These notes report only estimates from a machine-learned model of what the named methods would give, not calculations or measurements. Some random noise has been added.

We report the ML-estimated HSE06 pair binding strength (energy by which the neutral pair lies below its separate neutral constituents) for an added Sc atom on top of the layer next to a single P atom replacing S in monolayer WS2 as 2.56 eV.
Note that the ML-estimated r2SCAN relaxed interfacial work of separation for Cu(111) deposited over Zr at a coverage of 1/3 ML on TiSi-ended Ti5Si3(10-11) (Mn5Si3 structure) (remark: not checked against measurements) is 3.0 J/m².
The ML-estimated HSE06 number for the cluster binding energy (isolated neutral vacancy and dopants minus the neutral cluster) of a vacancy with three Se and one N on neighbouring lattice sites in silicon is about 10.4 eV.
[ML-estimated r2SCAN] The segregation energy (minimum dopant energy over interface sites minus its energy within the semiconductor) for Sb on the Si sublattice at the Si(111) face beneath a layer of Pd2Ge (remark: an idealized interface) is -0.6 eV.
Evaluating the relaxed adhesion energy (work per area to split the interface, minimized over which surface keeps the impurity) for Ir(111) bonded to MoB2(10-14) (rhombohedral MoB2 structure) with H impurities at 7.1e14 cm⁻² in between (remark: this method has passed no lab check, and failed one on pairs that react) with ML-estimated r2SCAN+rVV10 gives 2.7 J/m2.
If ML-estimated HSE06 is used for a pair of adjacent defects in BN (F-43m) comprising Au occupying one B site and an extra Pd atom between lattice sites, the resulting binding energy (neutral pair relative to its separate neutral parts, positive if bound) is 5.2 eV.
Our ML-estimated r2SCAN estimate of the energy of segregation (dopant at the optimal interface site minus dopant in the semiconductor) for the Bi_Si substitutional defect at the interface between Ti3Cu4 and Si(001) (remark: an idealized interface) is -1.14 eV.
Entry for substitutional Re on the Si site immediately neighbouring Nb on a host lattice site in silicon: ML-estimated HSE06 defect-pair binding energy (all species neutral, positive for attraction) = 2.4 eV.
System: the 1NN complex of Mg on the Ge sublattice with Bi occupying one Ge site in germanium; functional: ML-estimated HSE06; pair binding strength (energy by which the neutral pair lies below its separate neutral constituents): 1.8 eV.
What does ML-estimated r2SCAN give for the best-site segregation energy (interface minus semiconductor interior) of the Zr/Ge(001) interface with a substitutional Al atom (remark: an idealized interface)? about -0.87 eV.
Applied to the nearest-neighbour pair of one B atom in an interstitial position and Si occupying one B site in BN (F-43m), ML-estimated HSE06 gives the neutral binding energy (referenced to the two isolated neutral defects, positive if pairing is favoured) as 0.5 eV.
When the amorphous La0.6Al0.4O1.5/Ge(001) interface with an extra Pd atom between lattice sites (remark: an idealized interface; a learned potential made the glass) is treated with ML-estimated r2SCAN, the best-site segregation energy (interface minus semiconductor interior) is about -0.4 eV.
Based on ML-estimated r2SCAN, the work of adhesion (energy per area to part the interface into relaxed surfaces, leaving the impurity where the energy is lower) for the Re(0001)/Hf-ended orthorhombic perovskite-type SrHfO3(010) interface after the addition of an amount of O equivalent to 2/3 ML (remark: not checked against measurements) is estimated at 1.00 J/m2.
ML-estimated HSE06 puts the pair dissociation energy (energy needed to split the neutral pair into isolated neutral defects) for an interstitial Pt atom paired with a single Cl interstitial at nearest-neighbour distance in bulk 2H-WSe2 at about 0.8 eV.
Using ML-estimated HSE06, we find that the association energy (energy released on pairing, with all species neutral) for one Te atom in place of a host O atom as a nearest neighbour of one Hf atom in an interstitial position in Al2O3 (R-3c) is 0.87 eV.
With exchange and correlation described by ML-estimated r2SCAN, the segregation energy (final minus initial energy as the dopant leaves the semiconductor interior for the best interface site) for the Se_Si substitutional defect located at the SiGe(001)/NiSi boundary (remark: an idealized interface) is about -1.9 eV.
